Machine-learning estimates, not calculations

{"formula": "monoclinic hafnium oxide", "sg": "P21/c", "case": "Hf-site Ta neighboring a Cu interstitial (Ta(Hf)–Cu(i))", "xc": "ML-estimated DFT-HSE06", "remark": "shallow levels aren't counted", "acceptor ionization energy (0/-) [eV]": 4.84}
{"formula": "monoclinic ordered Hf0.5Zr0.5O2", "sg": "Pc", "case": "Zr-site B neighboring Hf-site Si (B(Zr)–Si(Hf)), long-range-ordered alloy", "xc": "ML-estimated DFT-HSE06", "E_bind for neutral pair from neutral constituents (isolated defects minus complex) [eV]": 0.87}